Calculated results with some random noise added

At the approximate HSE06 level, migration of interstitial Co in Y2O3 [Ia-3] (bixbyite, charge +1, unpaired electrons: 2) shows a migration barrier (in all three dimensions) of 1.18 eV.

According to approximate r2SCAN, Mg(Hf) diffusing via V(Hf) [-6] in HfO2 (monoclinic) (remark: The guest and the vacancy have formal charges of one sign, so they may repel, and be kept together only by the definition) has a migration enthalpy (along [0 0 1]) of 2.2 eV.

At the approximate HSE06 level, vacancy-assisted O on Si sites (with V_Si) [0] in silicon (unpaired electrons: 2) (remark: If the spin changes on the way, to 0 unpaired electrons, the barrier in r2SCAN could be as low as 1.97 eV; If the spin changes on the way, to 0 unpaired electrons, the barrier in HSE06 could be as low as 2.16 eV; In r2SCAN, in the smaller cell, this record's own spin lies at only 1.89 eV at the highest saddle of the path with 0 unpaired electrons) shows a rate-limiting migration barrier (in all three dimensions) of 3.16 eV.

At the approximate r2SCAN level, migration of interstitial hafnium in CaF2 [Fm-3m] (fluorite-type, charge +4) (remark: 3 of the search's elastic bands or relaxations gave no result, which could hide a lower path; In r2SCAN a form with the displaced host atom further from the guest, or the host further rearranged, lies up to 0.7 eV below the lowest compact form; The r2SCAN search in 324 sites also met a path whose top is at only about 2.3 eV) shows a diffusion barrier (in all three dimensions) of 2.27 eV.

According to approximate HSE06, Ag_i [+1] in TiO2 (rutile) has an activation energy for migration (along [0 0 1]) of 0.11 eV.

At the approximate r2SCAN level, C_i in the 0 charge state in GaP (zinc-blende) shows an activation energy for migration (in all three dimensions) of 0.67 eV.

At the approximate HSE06 level, the interstitial As atom in charge state +3 in quartz-type GeO2 shows a kinetic barrier to long-range diffusion (along [0 1 0]) of 1.61 eV.

At the approximate r2SCAN level, La on interstitial sites in the +3 charge state in BN (hexagonal) shows a migration barrier (within the (0 0 1) plane) of 0.92 eV.

At the approximate r2SCAN level, Na_int carrying total charge +1 in litharge-type SnO shows a migration energy (within the (0 0 1) plane) of 0.86 eV.

At the approximate r2SCAN level, Ga-site Si with an adjacent Ga vacancy, q = -2 in GaN (wurtzite) shows a migration enthalpy (within the (0 0 1) plane) of 3.43 eV.

According to approximate r2SCAN, diffusing La interstitials, q = +3 in wurtzite BeO has a rate-limiting migration barrier (in all three dimensions) of 3.12 eV.

At the approximate r2SCAN level, interstitially diffusing Cu with charge +1 in zinc-blende BAs shows a migration enthalpy (in all three dimensions) of 1.44 eV.

At the approximate HSE06 level, interstitial Ag atoms [+1] in MgO [Fm-3m] (rock-salt) shows a migration enthalpy (in all three dimensions) of 0.09 eV.

According to approximate r2SCAN, vacancy-mediated Pd diffusion in Rh [Fm-3m] (fcc, on Rh's site, paired with a vacancy of Rh) has a migration barrier (in all three dimensions) of 1.62 eV.

According to approximate r2SCAN, Sn_int in the +2 charge state in Y3Al5O12 (garnet) has an energy barrier for diffusion (excluding formation) (in all three dimensions) of 0.23 eV.

According to approximate HSE06, Ge_i with charge 0 in zinc-blende ZnS has a diffusion barrier (in all three dimensions) of 0.22 eV.